The numbers that follow are not calculations or measurements: all are machine-learned estimates of what the specified method would give. Some random noise has been added.

The estimated HSE06 prediction for the neutral-pair binding energy (positive when the pair is more stable than its separate neutral parts) of an extra Mo atom between lattice sites and the Co-on-Ga substitution in adjacent positions in the InGaAs2 (P-4m2) lattice is about 2.0 eV.
The estimated HSE06 data give the binding energy (cost of moving the two defects far apart, all species neutral) for substitutional S on the P site as a nearest neighbour of the V_Ga defect in zinc-blende GaP as about 2.98 eV.
The table lists the estimated r2SCAN interfacial segregation energy for the Al-on-Si substitution at the interface that Si(111) forms with Yb (remark: an idealized interface) as about -0.9 eV.
Estimated r2SCAN segregation energy (negative when the best interface site is more stable than a site inside the semiconductor) for one Ni atom in an interstitial position where amorphous Lu2O3 meets Ge(001) (remark: an idealized interface; a learned potential made the glass): -0.8 eV.
Estimated energy of segregation (dopant at the optimal interface site minus dopant in the semiconductor) for interstitial Sc at the plane of contact between YGe (CrB type) and Si(111) (remark: an idealized interface) (estimated r2SCAN): -1.6 eV.
Note on the Lu/SiGe(110) interface with a single C interstitial (remark: an idealized interface): best-site segregation energy (interface minus semiconductor interior) with estimated r2SCAN is -2.5 eV.
When Co(0001)/tetragonal zirconia-type ZrO2(101) with F at an areal density of 4.4 nm^-2 between film and substrate (remark: not checked against measurements) is treated with estimated r2SCAN, the relaxed work of separation (impurity left on the energetically preferred surface) is 1.2 J/m2.
The estimated HSE06 prediction for the binding energy of the added interstitial of the C_i defect bound to a dopant-vacancy complex of composition In2V in germanium (remark: all defects neutral) is about 4.17 eV.
The estimated HSE06 pair binding energy for the 1NN complex of Hf on the W sublattice with the W vacancy in WS2 (P63/mmc) (remark: all defects neutral) is about 0.1 eV.
Estimated r2SCAN relaxed work of separation (cost per unit area of detaching the film, with the impurity on the more favourable face) for Ag(111) on W5Si3-type Mo5Si3(101) with Mg at a coverage of 0.40 ML where the two meet (remark: not checked against measurements): 1.8 J/m2.
The estimated HSE06 prediction for the attachment energy (one extra neutral interstitial joining a neutral cluster, positive if bound) of silicon containing an extra Cl atom between lattice sites attached to the vacancy-centred Zn2V cluster is 4.99 eV.
In the estimated HSE06 description of the Ti_In substitutional defect as a nearest neighbour of an empty P lattice site in InP (F-43m) (remark: all defects neutral), the defect-defect binding energy is 0.7 eV.
For an interface between YC2 (relaxed from COD 1532420) and Si(110) containing Sb substituting for Si (remark: an idealized interface), the segregation energy (energy change on moving the dopant from inside the semiconductor to its most stable interface site) at the estimated r2SCAN level of theory is about -1.2 eV.
The predicted relaxed separation work for the NiAl(110)/MgF2(110) (rutile structure) boundary decorated with 0.71 ML of Mn (remark: this method failed a lab check: a work of adhesion's change between two substrates), using estimated r2SCAN+rVV10, is 0.46 J/m2.
The interfacial segregation energy that estimated r2SCAN assigns to one O atom in an interstitial position located at the Si(111)/BeAu boundary (remark: an idealized interface) is -0.4 eV.
The estimated HSE06 binding energy (separated minus paired, all defects neutral) for the 1NN complex of vanadium on the Si sublattice with Pt at a site normally held by Si in Si (Fd-3m) is 2.0 eV.
